These calculated values have been blurred a little, so none is exact

At the approximate HSE06 level, N substituting for O with P on the Si sublattice as its nearest neighbour in hafnon, HfSiO4 shows a binding energy (positive if they attract) (N_O(-1) + P_Si(+1) → N_O–P_Si(0)) of 1.11 eV. According to approximate HSE06, a single C atom replacing Si and substitutional B on the Si site side by side in 3C-SiC has a binding energy of the pair in charge state +1 of 1.04 eV. At the approximate HSE06 level, a complex of a single Si atom replacing Ga and Si occupying one Ga site at nearest-neighbour separation in zinc-blende GaP shows a stabilization energy of the pair in Si_Ga(+1) + Si_Ga(+1) → Si_Ga–Si_Ga(+2) of -0.48 eV. According to approximate HSE06, an extra, interstitial O atom next to an O atom at an interstitial site in bixbyite In2O3 (Ia-3) has a reaction energy gain for O_i(+1) + O_i(+1) → O_i–O_i(+2) of -0.24 eV. According to approximate HSE06, a complex of substitutional Ga on the Si sublattice and a Ga_Si substitution in alpha-quartz SiO2 has a complex binding energy for total charge 0 of 0.65 eV. At the approximate HSE06 level, a complex of P on the N site and a missing Ga atom in wurtzite GaN (remark: P_N–v_Ga(0) can rearrange into a lower defect; P_N–v_Ga can rearrange into a lower defect) shows a binding energy associated with P_N(0) + v_Ga(0) → P_N–v_Ga(0) of 2.89 eV. At the approximate HSE06 level, substitutional Te on the As sublattice next to Te in place of one As atom in zinc-blende GaAs shows an energy gain upon Te_As(+1) + Te_As(+1) → Te_As–Te_As(+2) of -0.85 eV. According to approximate HSE06, an extra F atom between lattice sites directly beside one Sb atom in place of a host Si atom in silicon has a binding energy (Fermi level at the valence band's top) of -0.25 eV. At the approximate HSE06 level, a nearest-neighbor pair of an O vacancy and substitutional La on the Hf sublattice in ferroelectric orthorhombic HfO2 shows a fixed-charge binding energy (q = -1) of 0.42 eV. At the approximate HSE06 level, a vacant O site immediately neighbouring a single In atom replacing Sn in rutile SnO2 (P42/mnm) shows a binding energy (positive if they attract) (In_Sn(-1) + v_O(+2) → In_Sn–v_O(+1)) of 0.97 eV. At the approximate HSE06 level, a single Sn atom replacing Ga in the first coordination shell of Ca occupying one Ga site in β-Ga2O3 shows a binding energy for E_F pinned at the conduction band's bottom of 0.1 eV. At the approximate HSE06 level, one Ta atom in place of a host Hf atom as a nearest neighbour of C substituting for O in HfZrO4 (Pc) (an ordered alloy) (remark: the host may rearrange around C_O–Ta_Hf(+7); C_O–Ta_Hf(+7) may not be converged; the host may rearrange around C_O(+6); C_O(+6) may not be converged) shows a fixed-charge binding energy for C_O(+6) + Ta_Hf(+1) → C_O–Ta_Hf(+7) of -0.95 eV. At the approximate HSE06 level, C substituting for S next to substitutional W on the Mo sublattice in molybdenite (MoS2) (P63/mmc) shows a binding energy (positive if they attract) (C_S(-1) + W_Mo(0) → C_S–W_Mo(-1)) of -0.13 eV. According to approximate HSE06, S on O's site next to S on O's site in zincite (ZnO) (remark: the host may rearrange around S_O(+2)) has a binding energy of the pair in charge state +2 of 0.95 eV. According to approximate HSE06, Ge at a La site paired with a La vacancy in A-type La2O3 (remark: the host may rearrange around Ge_La–v_La(-4); Ge_La–v_La(-4) may not be converged; Ge_La–v_La can rearrange into a lower defect) has an association energy for Ge_La(-1) + v_La(-3) → Ge_La–v_La(-4) of 0.24 eV. According to approximate HSE06, a complex of the Ga-on-Al substitution and Mg at a site normally held by Al at nearest-neighbour separation in α-Al2O3 has a binding energy (positive if they attract) (Fermi level at mid-gap) of -0.04 eV. According to approximate HSE06, the 1NN complex of the C-on-N substitution with substitutional Li on the Al site in wurtzite AlN (remark: C_N–Li_Al(+4) can rearrange into a lower defect; C_N–Li_Al(+4) may not be converged; C_N–Li_Al can rearrange into a lower defect) has an energy released by the reaction C_N(+3) + Li_Al(+1) → C_N–Li_Al(+4) of 5.77 eV. At the approximate HSE06 level, a nearest-neighbor pair of an extra, interstitial H atom and substitutional B on the Be sublattice in wurtzite BeO (P63mc) shows a binding energy for B_Be(+1) + H_i(-1) → B_Be–H_i(0) of 1.41 eV. At the approximate HSE06 level, a complex of In at a site normally held by Ge and Ga substituting for Ge at nearest-neighbour separation in germanium shows a binding energy evaluated at the conduction band's bottom of -0.39 eV. At the approximate HSE06 level, a complex of a single B atom replacing Si and one Si atom in place of a host N atom at nearest-neighbour separation in β-Si3N4 (P63/m) (remark: B_Si–Si_N(0) can rearrange into a lower defect; B_Si–Si_N can rearrange into a lower defect) shows a binding energy of the 0 complex of 1.61 eV. According to approximate HSE06, interstitial H next to interstitial H in zircon (ZrSiO4) has a binding energy with pair and constituents neutral of 3.89 eV. According to approximate HSE06, Sr on Zr's site next to interstitial F in monoclinic ZrO2 (P21/c) (remark: Sr_Zr–F_i(-1) can rearrange into a lower defect; the host may rearrange around Sr_Zr–F_i(-1); Sr_Zr–F_i can rearrange into a lower defect; the host may rearrange around Sr_Zr(0); F_i can rearrange into a lower defect) has an association energy for Sr_Zr(0) + F_i(-1) → Sr_Zr–F_i(-1) of 2.53 eV. According to approximate HSE06, a nearest-neighbor pair of beryllium at a boron site and substitutional beryllium on the boron sublattice in BN (F-43m) has a fixed-charge binding energy (q = -1) of 0.71 eV.